Surrogate-model predictions

Compound & Theory & Remark & Work of separation [J/m²] \\
\hline
Pm-3m AuZn(110) on P42/mnm SnO2(110) & surrogate r2SCAN+rVV10 & this method failed a lab check: work of separation & 1.5 \\
NiF$_{2}$(110)/Li$_{3}$Sb(110) & surrogate r2SCAN+rVV10 & - & 1.29 \\
MnIr(110)/MgAu(100) & surrogate r2SCAN+rVV10 & - & 3.03 \\
N-terminated Ti$_{3}$AlN(111) (antiperovskite type) with a Sc(0001) overlayer & surrogate r2SCAN+rVV10 & this method has passed no lab check, and failed one on pairs that react & 3.8 \\
Pnma SrNbO3(100) on Fm-3m Al(110) & surrogate r2SCAN+rVV10 & - & 1.89 \\
PdCu$_{3}$(100)/Co$_{2}$MnSn(111) & surrogate r2SCAN+rVV10 & - & 3.64 \\
TaGe$_{2}$(0001)/SrF$_{2}$(111) & surrogate r2SCAN+rVV10 & this method failed a lab check: work of separation & 0.81 \\
TaN(10$\bar{1}$0) [P$\bar{6}$m2]/Al$_{4}$CO$_{4}$(010) & surrogate r2SCAN+rVV10 & this method failed a lab check: work of separation & 1.26 \\
Ti$_{2}$O$_{3}$(11$\bar{2}$0)/Ru(10$\bar{1}$1) & surrogate r2SCAN+rVV10 & - & 2.97 \\
Ag$_{2}$GeS$_{3}$(100)/BaMg$_{2}$Bi$_{2}$(10$\bar{1}$1) & surrogate r2SCAN+rVV10 & - & 0.65 \\
N-terminated TaN(10$\bar{1}$2) (tungsten carbide structure) with a Zr(0001) overlayer & surrogate r2SCAN+rVV10 & this method has passed no lab check, and failed one on pairs that react & 4.4 \\
Y$_{2}$C$_{3}$(110)/RbTmS$_{2}$(10$\bar{1}$4) & surrogate r2SCAN+rVV10 & this method failed a lab check: work of separation & 1.4 \\